Estimates, from a fitted model

# ML-estimated lattice constant c [Å]
tetragonal Pd2KCo2 (No. 139): 9.56
trigonal RbGeClO6 (No. 149): 7.36
rhombohedral Re2ZnCa4O12 (No. 166): 19.12
MgPtNi2Sb2 (I-42d): 6.24
trigonal NdNa3Sb2 (No. 164): 8.48
tetragonal PrTe0.038Sc0.912Sb (No. 139): 13.49
tetragonal NiGeAu2 (No. 123): 5.70
hexagonal Hf2PC (No. 194): 13.28
tetragonal VFeZn2O6 (No. 99): 7.49
tetragonal WNi8 (No. 139): 4.052
tetragonal TiZnNa2S4 (No. 121): 8.66
tetragonal SiPPt5 (No. 123): 6.82
Sn4RuS (I4/mcm): 10.87
hexagonal TbB4Rh6 (No. 187): 4.214